Predictions of a model fitted to DFT for known or invented materials:

1. NbRh/Cd2SeTe(001) contact: ML-DFT-r2SCAN interface energy 0.66 J/m²
2. VN/AlSb(110) contact: ML-DFT-r2SCAN interface energy 0.59 J/m²
3. Sc2Pt/AlSb(001) contact: ML-DFT-r2SCAN interface energy 0.13 J/m²
4. PtBi/Ga2AsSb(110) contact: ML-DFT-r2SCAN interface energy 0.33 J/m²
5. HfN/3C-SiC(110) contact: ML-DFT-r2SCAN interface energy 1.84 J/m²
6. Ti2AlC on In2AsP(001): ML-DFT-r2SCAN interface energy -0.39 J/m²
7. ZrNi2Si2/β-Ga2O3(001) contact: ML-DFT-r2SCAN interface energy 0.25 J/m²
8. MgGa2/GaAs(001) contact: ML-DFT-r2SCAN interface energy 0.48 J/m²
9. Mg2Y/Ge(001) contact: ML-DFT-r2SCAN interface energy -1.07 J/m²
10. MgEr/GaN(000-1) contact: ML-DFT-r2SCAN interface energy -1.38 J/m²
11. TiAl3/BeTe(001) contact: ML-DFT-r2SCAN interface energy 1.05 J/m²
12. Yb on CdSe(10-10): ML-DFT-r2SCAN interface energy -3.77 J/m²
13. Nb3Te/Si(110) contact, with As segregated at the interface: ML-DFT-r2SCAN interface energy 0.33 J/m²
14. Hf on InGaP2(110): ML-DFT-r2SCAN interface energy -1.40 J/m²
15. TaPd3 on ZnTe(110): ML-DFT-r2SCAN interface energy 0.76 J/m²
16. YPt3 on AlN(000-1): ML-DFT-r2SCAN interface energy 1.57 J/m²
17. Ca5Au2/AlP(001) contact: ML-DFT-r2SCAN interface energy -0.56 J/m²
18. TaRh3/In2AsP(110) contact: ML-DFT-r2SCAN interface energy 0.63 J/m²
19. ZrN/Si(111) contact: ML-DFT-r2SCAN interface energy 1.50 J/m²
20. VNi2Ga/GaAs(001) contact: ML-DFT-r2SCAN interface energy 0.80 J/m²
21. ZrCr2 on Ga2AsP(110): ML-DFT-r2SCAN interface energy -0.14 J/m²
22. V2C on GaSb(110): ML-DFT-r2SCAN interface energy 1.44 J/m²
23. Au2Ga/Ge(110) contact: ML-DFT-r2SCAN interface energy 0.45 J/m²
24. IrGe/α-Ga2O3(0001) contact: ML-DFT-r2SCAN interface energy 1.47 J/m²